Approximate values from a learned model for known or invented materials:

[ML-r2SCAN] MoTi on Al2O3, with 7 O/nm² at the interface (remark: a learned potential made the glass; this method failed a lab check): gate electrode EWF = 4.18 eV
[ML-r2SCAN+U] monoclinic SrMo2(P2O7)2 in #15 (remark: without LO-TO splitting): ω_max(Γ) = 1254 cm^-1